Output of a DFT surrogate for materials that may not exist (not first-principles results).

* rhombohedral FrNa6NbO6 (R-3m, rhombohedral): ML-r²SCAN effective mass of electrons 0.54 m₀